# Values estimated by a neural network for possibly hypothetical materials (not simulated directly)

Ba2Mg4Ti2Te9Se [P3m1, #156]; ML-r²SCAN+D4; estimated band-gap energy: 0.0 eV
monolayer SnS on Ni(100); ML-r²SCAN+rVV10; unrelaxed interfacial cleavage energy: 2.8 J m-2
AsAuAlGe2 [I-4m2, #119], (001)-oriented surface; ML-r2SCAN; surface energy per unit area: 0.6 J m-2
Li2Ti2VN5 [Cmc21], Ti and Li on each other's sites, charge: 0; ML-r2SCAN; antisite pair formation energy (nearby sites): 1.1 eV
β-Al0.25Ga1.75O3/β-Al0.25In0.5Ga1.25O3 on β-Al1.25Ga0.75O3(−201); an ML model of a dielectric-dependent hybrid + spin-orbit coupling (remark: this method failed a lab check); electron barrier from β-Al0.25Ga1.75O3 into β-Al0.25In0.5Ga1.25O3: -0.4 eV
amorphous Ge22Se42Si36; ML-r²SCAN with HSE06's shift (remark: a learned potential made the glass; this method failed a lab check); estimated E_g (Tauc): 1.3 eV
Ag5Sn4H5SO [C2], (001) surface, from the bulk band edges; ML-HSE06; IP: 4.9 eV
Fe3Co2Si [P21/m], (012) surface; ML-r2SCAN; r²SCAN adsorption energy of O: -0.9 eV
amorphous Al0.47Zr0.39Nb0.14Ox; ML-r²SCAN with HSE06's shift (remark: a learned potential made the glass; this method failed a lab check); estimated E_g (Tauc): 4.5 eV
Ag, Co as a dilute alloying solute; ML-r2SCAN; heat of solution ΔH_sol from the pure element: 1.2 eV
Mg7Ga8GeSe12S8 [P3m1, #156]; ML-HSE06+D3; estimated band-gap energy: 0.9 eV
AlSeBr [P3m1]; ML-r²SCAN and r²SCAN+rVV10; high-frequency relative permittivity: 4.3
Ba3Cu8TiNb3O13 [C2], (010) surface; ML-r²SCAN+rVV10; surface energy per unit area: 1.1 J m-2
Ca2AlNbO6 [R3]; ML-r2SCAN; compression modulus: 162 GPa
Ba2InAlO5 [Imma, #74], Vac_O center; ML-HSE06 (remark: further charges may be stable); donor level (+1/0) above E_v: 2.4 eV
Ag10Si4O13 [P-1, #2], H_O center; ML-r²SCAN with HSE06 band edges (remark: further charges may be stable); donor level (+1/0) above E_v: 1.4 eV